Rh2GeP in Pmc21
functional: ML-r²SCAN
mass density: 8.84 g/cm³